Estimated by a model fitted to DFT

We ran ML-predicted HSE06 on phosphorus at a substitutional site adjacent to a copper interstitial in diamond-cubic Ge and found that its E_bind (P_Ge• + Cu_i• + 2 e⁻ -> (P_Ge-Cu_i)×, energy released on pairing) is 0.12 eV.

We ran ML-estimated HSE06 on C on Ga's site next to interstitial Ga in wurtzite GaN (P63mc) (remark: shallow levels aren't counted) and found that its (4+/2+) CTL above the VBM is 0.95 eV.

We ran ML-HSE06 on lanthanum substituting for aluminum adjacent to nitrogen substituting for arsenic in zinc blende AlAs and found that its E_bind (n-type limit, E_F = E_c, energy released on pairing) is 0.75 eV.

When diffusion of interstitial phosphorus in α-quartz GeO2 (No. 152) (singly positive) is calculated with ML-predicted r²SCAN, the migration barrier is 1.33 eV.

We ran ML-HSE06 on carbon substituting for oxygen adjacent to rhenium substituting for zirconium in baddeleyite (ZrO2) (remark: shallow levels aren't counted) and found that its (+/0) CTL below the CBM is 2.33 eV.

We ran ML-estimated HSE06 on beryllium substituting for silicon adjacent to a vacant oxygen site in low quartz (SiO2) and found that its E_bind (Be_Si′′ + Va_O× -> (Be_Si-Va_O)′′, energy released on pairing) is 0.26 eV.

We ran estimated HSE06 on a copper interstitial adjacent to a native silicon interstitial in diamond cubic Si (No. 227) and found that its E_bind (Cu_i• + Si_i• -> (Cu_i-Si_i)••, energy released on pairing) is 0.35 eV.

When diffusion of interstitial molybdenum in wurtzite ZnO (No. 186) (singly positive) is calculated with estimated r²SCAN, the migration barrier is 0.88 eV.

We ran estimated HSE06 on arsenic substituting for carbon adjacent to nitrogen substituting for carbon in 4H-SiC and found that its E_bind (neutral pair from neutral constituents, energy released on pairing) is 0.43 eV.

We ran ML-predicted HSE06 on nitrogen substituting for oxygen adjacent to a carbon interstitial in beta-Ga2O3 and found that its E_bind (neutral pair from neutral constituents, energy released on pairing) is 2.13 eV.

When Si migration by the vacancy mechanism in ZrN (Fm-3m) (rock-salt, on N's site, paired with a vacancy of N) is calculated with ML-predicted r²SCAN, the migration barrier is 4 eV.

We ran ML-estimated HSE06 on magnesium substituting for hafnium adjacent to phosphorus substituting for oxygen in monoclinic HfO2 (No. 14) and found that its E_bind (Mg_Hf′′ + P_O′ -> (Mg_Hf-P_O)′′′, energy released on pairing) is -0.28 eV.

When Ge migration by the interstitial mechanism in HfSiO4 (I41/amd) (zircon-type, charge +2) is calculated with surrogate r²SCAN, the migration barrier is 0.71 eV.

We ran surrogate HSE06 on molybdenum substituting for indium adjacent to sulfur substituting for oxygen in c-In2O3 (remark: shallow levels aren't counted) and found that its (2+/+) CTL above the VBM is 2.11 eV.

When F on P's site next to P on In's site in zinc-blende InP (F-43m) is calculated with estimated HSE06 (remark: shallow levels aren't counted), the (2+/+) CTL below the CBM is 0.38 eV.

When C on Al's site next to Cd on Al's site in theta-Al2O3 (C2/m) is calculated with estimated HSE06, the E_bind (neutral pair from neutral constituents, energy released on pairing) is 4.66 eV.

When chlorine substituting for oxygen adjacent to tantalum substituting for yttrium in cubic Y2O3 is calculated with ML-predicted HSE06 (remark: shallow levels aren't counted), the (3+/2+) CTL above the VBM is 3.97 eV.

When I migration by the interstitial mechanism in Si2N2O (Cmc21) (orthorhombic, charge -1) is calculated with estimated HSE06, the migration barrier is 0.8 eV.

We ran surrogate r²SCAN on Si migration by the interstitial mechanism in BAs (F-43m) (zinc-blende, charge +4) and found that its migration barrier is 2.52 eV.

We ran ML-predicted HSE06 on boron substituting for magnesium adjacent to yttrium substituting for magnesium in magnesium oxide MgO (No. 225) and found that its E_bind (B_Mg• + Y_Mg• -> (B_Mg-Y_Mg)••, energy released on pairing) is 0.07 eV.

When diffusion of interstitial lanthanum in β-Si3N4 (No. 176) (singly positive) is calculated with surrogate HSE06, the migration barrier is 0.5 eV.

When beryllium substituting for titanium adjacent to magnesium substituting for titanium in anatase TiO2 is calculated with surrogate HSE06, the E_bind (E_F = E_v + E_g/2, energy released on pairing) is -0.28 eV.

We ran ML-HSE06 on arsenic substituting for silicon adjacent to rhenium substituting for germanium in zinc blende SiGe (compositionally ordered alloy) and found that its E_bind (As_Si• + Re_Ge• -> (As_Si-Re_Ge)••, energy released on pairing) is 0.12 eV.

We ran ML-estimated HSE06 on bromine substituting for arsenic adjacent to a gallium antisite on the arsenic site in zinc blende GaAs (No. 216) and found that its E_bind (Br_As•• + Ga_As× -> (Br_As-Ga_As)••, energy released on pairing) is 0.25 eV.

When yttrium substituting for gallium adjacent to a fluorine interstitial in CuAu-I ordered InGaAs2 (compositionally ordered alloy) is calculated with estimated HSE06, the E_bind (Y_Ga× + F_i• -> (Y_Ga-F_i)•, energy released on pairing) is 0.35 eV.

When boron substituting for tungsten adjacent to silicon substituting for tungsten in 2H-WS2 is calculated with ML-estimated HSE06, the E_bind (B_W′′ + Si_W′ -> (B_W-Si_W)′′′, energy released on pairing) is -0.3 eV.

We ran estimated HSE06 on interstitial Be next to interstitial Hf in HfZrO4 (Pc) (an ordered alloy) (remark: shallow levels aren't counted) and found that its (4+/2+) CTL above the VBM is 3.85 eV.

We ran estimated HSE06 on chlorine substituting for nitrogen adjacent to a hydrogen interstitial in wurtzite AlN (remark: shallow levels aren't counted) and found that its (+/-) CTL above the VBM is 5.39 eV.

When Sb on C's site next to Si on C's site in C (Fd-3m) is calculated with estimated HSE06, the E_bind (neutral pair from neutral constituents, energy released on pairing) is -2.56 eV.

When Ag on Zn's site next to W on In's site in InGaZnO4 (P2/m) (an ordered alloy) is calculated with surrogate HSE06, the E_bind (Ag_Zn× + W_In••• -> (Ag_Zn-W_In)•••, energy released on pairing) is 0.15 eV.

When diffusion of interstitial lanthanum in zinc blende ZnSe (No. 216) (triply positive) is calculated with ML-predicted r²SCAN, the migration barrier is 1.32 eV.

We ran ML-predicted HSE06 on Nb on Sn's site next to Nb on Sn's site in rutile SnO2 (P42/mnm) and found that its E_bind (Nb_Sn• + Nb_Sn• -> (Nb_Sn-Nb_Sn)••, energy released on pairing) is -0.18 eV.